# Machine-learning estimates for possibly hypothetical materials

ML-DFT-r2SCAN run on GeO4Ru (space group P-421m, No. 113) finished: electronic contribution to the dielectric constant = 7.96
ML-DFT-r2SCAN run on Zr9SiTe15 (space group P3m1), Zr and Si on each other's sites, charge: 0 finished: total energy change on exchanging the positions of two nearby atoms = 2.38 eV
ML-r2SCAN+rVV10 run on a-InO1.306N0.129 (remark: a learned potential made the glass) finished: Young modulus = 108 GPa
an ML model of a dielectric-dependent hybrid + SOC run on β-AlxIn1−xGaO3 (x = 0.75)/β-(AlxIn1−x)2O3 (x = 0.75) grown on β-Ga2O3(010) (remark: this method failed a lab check) finished: Ec(β-Al1.5In0.5O3) - Ec(β-Al0.75In0.25GaO3) = 0.30 eV